Machine-learning estimates, not calculations

Q: What does ML-estimated r2SCAN+rVV10 give for orthorhombic TlF3(010) covered by hexagonal BaAgSb(10-12)?
A: The work of separation is 2.69 J/m².

Task: estimate the ML-estimated r2SCAN+rVV10 result for cubic BaMoO3(100) covered by monoclinic Pt3Si(11-1).
Answer: work of separation 1.78 J/m²

Q: What does ML-estimated r2SCAN+rVV10 give for cubic RbCaF3(110) covered by fcc Cu(100) (remark: this method failed a lab check: work of separation)?
A: The work of separation is 0.62 J/m².

Q: What does ML-estimated r2SCAN+rVV10 give for rhombohedral SmSI(0001) covered by cubic BP(110)?
A: The work of separation is 0.17 J/m².

Q: What does ML-estimated r2SCAN+rVV10 give for rhombohedral CrI3(0001) covered by orthorhombic PdGe(011) (remark: this method failed a lab check: work of separation)?
A: The work of separation is 0.43 J/m².

Task: estimate the ML-estimated r2SCAN+rVV10 result for TiB(210) with a Be(0001) overlayer (remark: this method has passed no lab check, and failed one on pairs that react).
Answer: work of separation 3.58 J/m²

Task: estimate the ML-estimated r2SCAN+rVV10 result for cubic TiC(100) covered by tetragonal BaNb7O9(001).
Answer: work of separation 2.62 J/m²

Task: estimate the ML-estimated r2SCAN+rVV10 result for hexagonal Hf3Al3C5(0001) covered by L12 ThRh3(110).
Answer: work of separation 4.49 J/m²

Task: estimate the ML-estimated r2SCAN+rVV10 result for cubic VH2(110) covered by fcc Pt(111).
Answer: work of separation 3.89 J/m²

Task: estimate the ML-estimated r2SCAN+rVV10 result for hexagonal BaAgSb(0001) covered by tetragonal MoO2(100) (remark: this method failed a lab check: work of separation).
Answer: work of separation 0.9 J/m²

Q: What does ML-estimated r2SCAN+rVV10 give for Pm-3m YbPd(110) on I4/mmm WSi2(101)?
A: The work of separation is 2.7 J/m².

Q: What does ML-estimated r2SCAN+rVV10 give for orthorhombic SiSe2(100) covered by cubic Si(111)?
A: The work of separation is 0.45 J/m².

Task: estimate the ML-estimated r2SCAN+rVV10 result for antiperovskite K3OI(100) covered by cubic TaIr3(100) (remark: this method failed a lab check: work of separation).
Answer: work of separation 2.63 J/m²

Q: What does ML-estimated r2SCAN+rVV10 give for InSe(0001) (P-6m2) covered by B2 TbMg(111) (remark: this method failed a lab check: work of separation)?
A: The work of separation is 2.05 J/m².

Q: What does ML-estimated r2SCAN+rVV10 give for Pm-3m TmIn3(100) on Fddd TiGe2(111)?
A: The work of separation is 1.88 J/m².

Q: What does ML-estimated r2SCAN+rVV10 give for rhombohedral MoS2(0001) covered by orthorhombic Y4C5(010) (remark: this method failed a lab check: work of separation)?
A: The work of separation is 1.12 J/m².